Compound & Functional & Remark & Work of separation [J/m²] \\
\hline
trigonal HfSe₂ (0001)/rhombohedral RbErO₂ (0001) & ML-r2SCAN+rVV10 & this method failed a lab check & 0.42 \\
hexagonal CaP (101̄0)/hexagonal GaN (112̄0) & ML-r2SCAN+rVV10 & this method failed a lab check & 1.62 \\